Estimated by a model fitted to DFT

wurtzite AlN (P6$_{3}$mc), Al–Fe complex ($\mathrm{Al_{i}}$–$\mathrm{Fe_{Al}}$) by ML-estimated HSE06 (remark: shallow levels aren't counted) -> ε(+2/+1) − E$_{v}$ 3.46 eV